Approximate values from a learned model for real and hypothetical materials (not calculations)

[ML-r2SCAN+rVV10 with HSE06 band edges] CdCN2(01-12)/InP(110) heterointerface, lattice match 3: VBM of the film relative to the substrate = -0.68 eV
[ML-r2SCAN+U] orthorhombic HoFe2O5 (holmium iron oxide) [Pbam, #55]: formation enthalpy = -2.35 eV atom⁻¹
[ML-r2SCAN] KGa2Mo6C9 [P-6c2]: formation enthalpy = 0.04 eV atom⁻¹
[ML-r2SCAN] cubic ordered Al0.75Ga0.25Sb [P-43m, #215] (remark: without LO-TO splitting): highest Γ-point phonon frequency = 331 cm-1
[ML-r2SCAN] monoclinic Mg2BeO3 (magnesium beryllium oxide) [P2/m, #10], (101)-oriented surface: ionization potential = 5.50 eV
[an ML model of the study of adsorption in HSE06 (starting from r2SCAN's structures)] Ta2N [P-3m1], (0001) surface: hybrid-DFT (HSE06) adsorption energy for *O = -2.42 eV
[ML-r2SCAN+rVV10] Mg(10-10)/ML HfSe2 contact: rigid work of separation = 0.64 J m-2
[ML-HSE06 + spin-orbit coupling] GaP/Al0.25Ga0.75As0.8125Sb0.1875 on InP(001) (remark: this method failed a lab check): VBM of the first layer relative to the second layer = -0.19 eV